Predictions of a model fitted to DFT for materials that may not exist (not calculations)

* CuBi6SbRh5Se4 [P1]: ML-r2SCAN+rVV10 G 48.2 GPa
* TmHfN2 [Fd-3m]: ML-r²SCAN G 177 GPa
* Ca2Pt2Zn [C2/c]: ML-r²SCAN G 33.6 GPa
* Al3Cr2 [P4/mmm]: ML-r²SCAN G 71 GPa
* LaRuSb2 [P4/nmm]: ML-r2SCAN+rVV10 G 43.6 GPa
* La5Zn2In [I4/mcm]: ML-r²SCAN G 14.3 GPa
* Ac3Ga2Cu6Ag12 [I4/mmm]: ML-r²SCAN G 26.2 GPa
* TaTiCo [I4/mmm]: ML-r²SCAN G 72 GPa